All values below are estimates from a machine-learned model of what the named method would give, not calculations or measurements. Some random noise has been added.

Evaluating the interstitial binding energy (relative to the existing neutral cluster and a distant neutral interstitial, positive if bound) for interstitial Cr bound to a single PV defect in diamond-cubic Ge with ML-HSE06 hybrid DFT gives 3.9 eV.
For a cluster of two Se substituted next to a vacancy in silicon with Mo at an interstitial site attached, the capture energy (drop in energy on adding one neutral interstitial to the neutral cluster) expected from ML-HSE06 hybrid DFT is 2.2 eV.
With exchange and correlation described by ML-HSE06 hybrid DFT, the sequential binding energy (energy with which the preformed neutral cluster holds one further neutral interstitial) for a single Cl interstitial trapped by a complex of one vacancy and three S on adjoining lattice sites in Si-I is 4.1 eV.
Result for a defect pair of a substitutional B dopant and interstitial Fe in diamond-cubic Ge, ML-HSE06 hybrid DFT level, complex binding energy (neutral pair from neutral constituents, isolated defects minus complex): about 1.5 eV.
For the Ru interstitial attached to a complex of one vacancy and one Mg on adjoining lattice sites in α-Ge, the neutral-interstitial binding energy at the ML-HSE06 hybrid DFT level of theory is about 2.53 eV.
We consider the Be3CV complex in diamond cubic Si (Fd-3m), for which the ML-HSE06 hybrid DFT total binding energy (fully separated minus clustered, neutral charge states throughout) is 4.81 eV.
Evaluating the binding energy of the complex (positive = bound) for neutral defects for the Vac_Si-C_Si associate in zinc-blende SiGe (an ordered alloy) with ML-HSE06 hybrid DFT gives about 0.2 eV.
The entry for the complex formed when one Ru atom in an interstitial position joins the dopant-decorated vacancy ZnV in diamond cubic Si (#227) records the ML-HSE06 hybrid DFT interstitial trapping energy (energy before capture minus energy after, neutral charge states throughout) as 3.48 eV.
Property: pair binding energy for neutral defects (> 0 is attractive); system: a pair made of vanadium incorporated on the silicon sublattice and nickel at an interstitial site in zinc-blende Si0.5Ge0.5 (atomically ordered alloy); ML-HSE06 hybrid DFT value: about 1.07 eV.
The ML-HSE06 hybrid DFT prediction for the E$_{b}$ (positive means attraction) for neutral defects of Be$_{Si}$-Sc$_{Si}$ in Si is 2.1 eV.
ML-HSE06 hybrid DFT total binding energy (energy released on assembling the neutral cluster from isolated neutral defects) for a vacancy decorated with one Si and two C on adjacent substitutional sites in α-germanium: about 0.1 eV.
System: a Ru–C defect pair (Ru_i–C_i) in Ge (germanium); functional: ML-HSE06 hybrid DFT; E_bind (neutral defects, positive = bound): about 2.3 eV.
For the gallium-hafnium pair (Ga_Si–Hf_i) in zinc-blende Si0.5Ge0.5 (F-43m, No. 216, chemically ordered alloy), ML-HSE06 hybrid DFT gives the association energy for neutral pair from neutral constituents (energy cost of separating the pair) as 1.9 eV.
For the pairing energy (neutral defects, positive = bound) of substitutional germanium neighboring interstitial palladium in diamond cubic Si, ML-HSE06 hybrid DFT yields 0.3 eV.
Going by ML-HSE06 hybrid DFT, the neutral-interstitial binding energy for the Mg2V cluster in diamond-cubic Ge (Fd-3m) with the N_i defect attached should be about 4.0 eV.
